Machine-learning estimates for materials that may not exist

intermetallic ScRu4CuGa2 (space group P4/mmm) by ML-r2SCAN → hydrostatic bulk modulus 199 GPa
C14 ZrV2 by ML-r2SCAN → hydrostatic bulk modulus 119 GPa
indium aluminum arsenide (InAl4As5) (space group C2) by ML-r2SCAN+rVV10 → hydrostatic bulk modulus 72 GPa
C12H16I3KMnO15 (space group P1) by ML-r2SCAN+U+rVV10 → hydrostatic bulk modulus 16 GPa
Hf2 In2 O12 S5 Sb6 (space group P1) by ML-r2SCAN+rVV10 → hydrostatic bulk modulus 41 GPa
La3Y13GePd27 (space group R3) by ML-r2SCAN → hydrostatic bulk modulus 103 GPa
Na3Mg2TcO6 (space group P2/m) by ML-r2SCAN → hydrostatic bulk modulus 111 GPa
intermetallic NdCo4Al8 (space group I4/mmm) by ML-r2SCAN → hydrostatic bulk modulus 126 GPa
SrScGe3 (space group Cmce) by ML-r2SCAN → hydrostatic bulk modulus 59 GPa
lanthanum indium sulfide (LaIn2S4) (space group Cmcm) by ML-r2SCAN → hydrostatic bulk modulus 71 GPa
Ca2VCu4NiPt (space group R-3m) by ML-r2SCAN → hydrostatic bulk modulus 99 GPa
radium yttrium tungsten oxide (Ra3Y2WO9) (space group P-3m1) by ML-r2SCAN → hydrostatic bulk modulus 130 GPa
intermetallic Ti3Cu2Zn3 (space group Immm) by ML-r2SCAN → hydrostatic bulk modulus 124 GPa
lanthanum vanadium cobalt silicide (LaV3Co4Si4) (space group P4mm) by ML-r2SCAN → hydrostatic bulk modulus 141 GPa
intermetallic LiPd2Cu (space group Fm-3m) by ML-r2SCAN → hydrostatic bulk modulus 130 GPa
intermetallic NbMnCo2 (space group P4/mmm) by ML-r2SCAN → hydrostatic bulk modulus 177 GPa
Ca3Mg2Al4 (space group P-6) by ML-r2SCAN → hydrostatic bulk modulus 43 GPa
calcium zinc molybdenum oxide (CaZnMoO4) (space group Cmcm) by ML-r2SCAN → hydrostatic bulk modulus 146 GPa
intermetallic Zr2Co2Fe (space group R-3m) by ML-r2SCAN → hydrostatic bulk modulus 133 GPa
nickel niobium tungsten oxide (NiNb2W2O10) (space group P-1) by ML-r2SCAN+U → hydrostatic bulk modulus 193 GPa
francium lutetium silver fluoride (Fr2LuAgF6) (space group Fm-3m) by ML-r2SCAN → hydrostatic bulk modulus 49 GPa
C1 N2 Ta3 (space group Immm) by ML-r2SCAN → hydrostatic bulk modulus 329 GPa
Ba2 O21 S2 Ta6 (space group C2/m) by ML-r2SCAN → hydrostatic bulk modulus 112 GPa
intermetallic Y3MgCo2 (space group P4/mmm) by ML-r2SCAN → hydrostatic bulk modulus 58 GPa